Estimated by a model fitted to DFT

Task: estimate the ML-r²SCAN+rVV10 result for the WB(001) [I41/amd]/AlN(10-10) [P63mc] interface (remark: this method failed a lab check: work of separation).
Answer: work of separation per unit area 2.3 J/m2

Task: estimate the ML-r²SCAN+rVV10 result for Pm-3m VIr3(100) on Fm-3m ThN(111).
Answer: work of separation per unit area 4.8 J/m2

Task: estimate the ML-r²SCAN+rVV10 result for the Co2MnSn(100) [Fm-3m]/CaCl2(100) [Pnnm] interface (remark: this method failed a lab check: work of separation).
Answer: work of separation per unit area 0.77 J/m2

Task: estimate the ML-r²SCAN+rVV10 result for P-3m1 CaMg2N2(0001) on Fm-3m LiCl(100).
Answer: work of separation per unit area 0.36 J/m2

Task: estimate the ML-r²SCAN+rVV10 result for the CuTe(001) [Pmmn]/LaPd3(111) [Pm-3m] interface.
Answer: work of separation per unit area 1.22 J/m2

Task: estimate the ML-r²SCAN+rVV10 result for the ZrMo2(110) [Fd-3m]/BaF2(110) [Fm-3m] interface (remark: this method failed a lab check: work of separation).
Answer: work of separation per unit area 1.25 J/m2

Q: What does ML-r²SCAN+rVV10 give for a film of Ni(001) on Ti-terminated Ti5Si3(0001) (Mn5Si3 type) (remark: this method has passed no lab check, and failed one on pairs that react)?
A: The interface separation energy is 4.77 J/m2.

Task: estimate the ML-r²SCAN+rVV10 result for the Ni3Sn4(001) [C2/m]/HfRu(100) [Pm-3m] interface.
Answer: work of separation per unit area 3.46 J/m2

Task: estimate the ML-r²SCAN+rVV10 result for the Ca(111) [Fm-3m]/BeS(110) [F-43m] interface (remark: this method failed a lab check: work of separation).
Answer: work of separation per unit area 0.74 J/m2

Q: What does ML-r²SCAN+rVV10 give for Cmce Ga(100) on P4/mmm FePt(001)?
A: The work of separation per unit area is 3.85 J/m2.

Q: What does ML-r²SCAN+rVV10 give for the 6H SiC(0001)A/SnS2(0001) [P-3m1] interface?
A: The work of separation per unit area is 1.13 J/m2.

Q: What does ML-r²SCAN+rVV10 give for Cu(001) on V-ended V3Si(111) (A15 structure) (remark: this method has passed no lab check, and failed one on pairs that react)?
A: The interface separation energy is 3.55 J/m2.

Task: estimate the ML-r²SCAN+rVV10 result for Fm-3m Ir(111) on F-43m GaAs(110) (remark: this method failed a lab check: work of separation).
Answer: work of separation per unit area 2.48 J/m2

Task: estimate the ML-r²SCAN+rVV10 result for the AlInAs2(001) [P-4m2] [zincblende (100)]/CuScO2(11-20) [P63/mmc] interface.
Answer: work of separation per unit area 1.06 J/m2

Q: What does ML-r²SCAN+rVV10 give for the Nb6C5(11-1) [C2/m]/Re(0001) [P63/mmc] interface?
A: The work of separation per unit area is 4.06 J/m2.

Q: What does ML-r²SCAN+rVV10 give for the TbZn(110) [Pm-3m]/YRh2(110) [Fd-3m] interface?
A: The work of separation per unit area is 3.32 J/m2.

Q: What does ML-r²SCAN+rVV10 give for the Zr(10-10) [P63/mmc]/TiO2(101) [P42/mnm] interface (remark: this method failed a lab check: work of separation)?
A: The work of separation per unit area is 3.33 J/m2.

Task: estimate the ML-r²SCAN+rVV10 result for the Ta2C(0001) [P-3m1]/CaAgAs(10-10) [P-62m] interface (remark: this method failed a lab check: work of separation).
Answer: work of separation per unit area 3.15 J/m2

Task: estimate the ML-r²SCAN+rVV10 result for the Hf5Ge3(10-10) [P63/mcm]/RbSmO2(10-14) [R-3m] interface (remark: this method failed a lab check: work of separation).
Answer: work of separation per unit area 1.55 J/m2

Q: What does ML-r²SCAN+rVV10 give for the TaP(001) [I41md]/AgInO2(01-12) [R-3m] interface (remark: this method failed a lab check: work of separation)?
A: The work of separation per unit area is 3.17 J/m2.

Task: estimate the ML-r²SCAN+rVV10 result for the Nb3B4(101) [Immm]/BaSnF6(01-12) [R-3] interface (remark: this method failed a lab check: work of separation).
Answer: work of separation per unit area 1.89 J/m2

Q: What does ML-r²SCAN+rVV10 give for Ag(001) on PtSi(011) (MnP structure) (remark: this method has passed no lab check, and failed one on pairs that react)?
A: The interface separation energy is 2.17 J/m2.

Task: estimate the ML-r²SCAN+rVV10 result for Fm-3m HoS(100) on Pnma NdScO3(100) (remark: this method failed a lab check: work of separation).
Answer: work of separation per unit area 1.31 J/m2

Q: What does ML-r²SCAN+rVV10 give for the ErMg(110) [Pm-3m]/IrO2(101) [P42/mnm] interface?
A: The work of separation per unit area is 5.27 J/m2.

Q: What does ML-r²SCAN+rVV10 give for Zn(0001) on ThO2(110) (fluorite structure) (remark: this method failed a lab check: a work of adhesion's change between two substrates)?
A: The interface separation energy is 0.83 J/m2.

Task: estimate the ML-r²SCAN+rVV10 result for the ZnO(10-10) [P63mc]/LiTa3O8(010) [C2/c] interface.
Answer: work of separation per unit area 1.92 J/m2

Q: What does ML-r²SCAN+rVV10 give for Pm-3m Cu3Au(100) on F-43m ZnTe(100) (remark: this method failed a lab check: work of separation)?
A: The work of separation per unit area is 1.45 J/m2.

Q: What does ML-r²SCAN+rVV10 give for P63/mmc Ta2AlC(0001) on I4/mmm TiAl3(101)?
A: The work of separation per unit area is 4.17 J/m2.

Task: estimate the ML-r²SCAN+rVV10 result for the KCl(110) [Fm-3m]/ZrGeO4(112) [I41/a] interface.
Answer: work of separation per unit area 0.59 J/m2

Task: estimate the ML-r²SCAN+rVV10 result for Ibam Ba2ZnBi2(110) on R-3m RbHoS2(0001).
Answer: work of separation per unit area 0.66 J/m2

Task: estimate the ML-r²SCAN+rVV10 result for the V3Sn(110) [Pm-3n]/Zr(0001) [P63/mmc] interface.
Answer: work of separation per unit area 4.19 J/m2

Q: What does ML-r²SCAN+rVV10 give for the LaZn(111) [Pm-3m]/AuZn(110) [Pm-3m] interface?
A: The work of separation per unit area is 2.48 J/m2.